formula; method; remark; interfacial work of separation [J/m2]
bilayer Sc2Te3; ML-r2SCAN+rVV10; this method failed a lab check; 0.290
bilayer HfSe3; ML-r2SCAN+rVV10; this method failed a lab check; 0.339
bilayer Zr2SiAsTe2; ML-r2SCAN+rVV10; this method failed a lab check; 0.412
bilayer SnSe; ML-r2SCAN+rVV10; this method failed a lab check; 0.494
bilayer TiOI; ML-r2SCAN+rVV10; this method failed a lab check; 0.254
bilayer NbOsBr4; ML-r2SCAN+rVV10; this method failed a lab check; 0.245
bilayer HfTe2; ML-r2SCAN+rVV10; this method failed a lab check; 0.310
bilayer Cl2SbSe2; ML-r2SCAN+rVV10; this method failed a lab check; 0.243
bilayer TaNi2Se3; ML-r2SCAN+rVV10; this method failed a lab check; 0.343
bilayer GeP2S6; ML-r2SCAN+rVV10; this method failed a lab check; 0.259
bilayer HfTeS4; ML-r2SCAN+rVV10; this method failed a lab check; 0.256
bilayer VTe4I; ML-r2SCAN+rVV10; this method failed a lab check; 0.289
bilayer MoCl2; ML-r2SCAN+rVV10; this method failed a lab check; 0.208
bilayer CoGeTe3; ML-r2SCAN+rVV10; this method failed a lab check; 0.345
bilayer NaNbCl6; ML-r2SCAN+rVV10; this method failed a lab check; 0.219
bilayer VSe2Cl2; ML-r2SCAN+rVV10; this method failed a lab check; 0.232
bilayer MgSb2Te4; ML-r2SCAN+rVV10; this method failed a lab check; 0.304
bilayer NbCrTe5; ML-r2SCAN+rVV10; this method failed a lab check; 0.399
bilayer As2S2O9; ML-r2SCAN+rVV10; this method failed a lab check; 0.298
bilayer Pd2TlSe3; ML-r2SCAN+rVV10; this method failed a lab check; 0.526
bilayer NbOF3; ML-r2SCAN+rVV10; this method failed a lab check; 0.341
bilayer V2AgS4; ML-r2SCAN+rVV10; this method failed a lab check; 0.438
bilayer GaSiTe3; ML-r2SCAN+rVV10; this method failed a lab check; 0.271
two-layer CrI3 (bulk space group 12); ML-r2SCAN+rVV10; this method failed a lab check; 0.212